# Estimates from a network trained on simulations for real and hypothetical materials (not calculations)

At the ML-r2SCAN+rVV10 level, amorphous Nb76Bi24 oxide (remark: a learned potential made the glass) shows a density of 5.3 g/cm³.
At the ML-r2SCAN+rVV10 level, zinc indium gallium oxide glass (Zn0.77In0.2Ga0.03O1.115) (remark: a learned potential made the glass) shows a density of 5.9 g/cm³.
According to ML-r2SCAN+rVV10, amorphous Bi58Zr24Hf18 oxide (remark: a learned potential made the glass) has a density of 8.0 g/cm³.
At the ML-r2SCAN meta-GGA level, glassy Co–Si–B (71 at.% Co, 6 at.% Si and 23 at.% B) (remark: a learned potential made the glass) shows a density of 8.0 g/cm³.
At the ML-r2SCAN+rVV10 level, Al-La-O-N glass (cation ratio Al:La = 79:21, N/(N+O) = 0.52) (remark: a learned potential made the glass) shows a density of 4.1 g/cm³.
According to ML-r2SCAN+rVV10, Al-Si-Hf-O-N glass (cation ratio Al:Si:Hf = 53:24:23, N/(N+O) = 0.5) (remark: a learned potential made the glass) has a density of 5.0 g/cm³.
According to ML-r2SCAN+rVV10, amorphous Ge21S65Se14 (remark: a learned potential made the glass) has a density of 2.7 g/cm³.
According to ML-r2SCAN+rVV10, Ta0.73Ge0.22In0.05Ox glass (remark: a learned potential made the glass) has a density of 6.8 g/cm³.
According to ML-r2SCAN+rVV10, amorphous Si68Ge21B11 oxide (remark: a learned potential made the glass) has a density of 2.5 g/cm³.
According to ML-r2SCAN+rVV10, Zr–Te–S glass (40 at.% Zr, 19 at.% Te and 41 at.% S) (remark: a learned potential made the glass) has a density of 5.1 g/cm³.
According to ML-r2SCAN+rVV10, amorphous Zr32Sb15Se38Mg15 (remark: a learned potential made the glass) has a density of 5.3 g/cm³.
At the ML-r2SCAN+rVV10 level, Sn–Te glass (28 at.% Sn and 72 at.% Te) (remark: a learned potential made the glass) shows a density of 6.0 g/cm³.
According to ML-r2SCAN+rVV10, amorphous La55Zr30B15 oxynitride with 23% N (remark: a learned potential made the glass) has a density of 5.7 g/cm³.
According to ML-r2SCAN+rVV10, TiLaGeOx glass (Ti:La:Ge = 82:9:9) (remark: a learned potential made the glass) has a density of 4.3 g/cm³.
According to ML-r2SCAN+rVV10, amorphous P4Se96 (remark: a learned potential made the glass) has a density of 4.1 g/cm³.
At the ML-r2SCAN+rVV10 level, Zr-Y-Hf-O-N glass (cation ratio Zr:Y:Hf = 51:32:17, N/(N+O) = 0.4) (remark: a learned potential made the glass) shows a density of 6.1 g/cm³.
At the ML-r2SCAN+rVV10 level, In–Si–Te glass (11 at.% In, 8 at.% Si and 81 at.% Te) (remark: a learned potential made the glass) shows a density of 5.5 g/cm³.
At the ML-r2SCAN+rVV10 level, amorphous Ge16Sn18Al13S53 (remark: a learned potential made the glass) shows a density of 3.7 g/cm³.
At the ML-r2SCAN+rVV10 level, In–Ge–Se–S glass (67 at.% In, 7 at.% Ge, 7 at.% Se and 19 at.% S) (remark: a learned potential made the glass) shows a density of 5.9 g/cm³.
According to ML-r2SCAN+rVV10, Si0.49Nb0.26Hf0.25Ox glass (remark: a learned potential made the glass) has a density of 4.3 g/cm³.
According to ML-r2SCAN+rVV10, amorphous Zn34Sn32Ru17Zr17 oxide (remark: a learned potential made the glass) has a density of 6.0 g/cm³.
According to ML-r2SCAN+rVV10, amorphous Si17Se83 (remark: a learned potential made the glass) has a density of 3.8 g/cm³.
According to ML-r2SCAN+rVV10, Al0.53La0.39Ta0.08Ox glass (remark: a learned potential made the glass) has a density of 5.1 g/cm³.
According to ML-r2SCAN meta-GGA, glassy Fe–Si–B (71 at.% Fe, 11 at.% Si and 18 at.% B) (remark: a learned potential made the glass) has a density of 7.0 g/cm³.
According to ML-r2SCAN+rVV10, Bi-O-N glass (N/(N+O) = 0.19) (remark: a learned potential made the glass) has a density of 8.1 g/cm³.
According to ML-r2SCAN+rVV10, Sn0.67Si0.23Ga0.1Ox glass (remark: a learned potential made the glass) has a density of 5.4 g/cm³.
At the ML-r2SCAN+rVV10 level, Al-Si-O-N glass (cation ratio Al:Si = 50:50, N/(N+O) = 0.59) (remark: a learned potential made the glass) shows a density of 3.0 g/cm³.
At the ML-r2SCAN+rVV10 level, Si-Al-Y-O-N glass (cation ratio Si:Al:Y = 62:30:8, N/(N+O) = 0.29) (remark: a learned potential made the glass) shows a density of 3.0 g/cm³.
According to ML-r2SCAN+rVV10, amorphous Ge13Ga6S60Te21 (remark: a learned potential made the glass) has a density of 3.5 g/cm³.
At the ML-r2SCAN+rVV10 level, amorphous Ta85Si9Ti6 oxide (remark: a learned potential made the glass) shows a density of 6.8 g/cm³.
At the ML-r2SCAN+rVV10 level, amorphous W66Al29B5 oxide (remark: a learned potential made the glass) shows a density of 4.8 g/cm³.
According to ML-r2SCAN+rVV10, B0.63K0.26Si0.11Ox glass (remark: a learned potential made the glass) has a density of 2.1 g/cm³.